Tl2SeCl6 [Fm-3m] / ML-DFT-HSE06 / predicted band gap Eg: 3.07 eV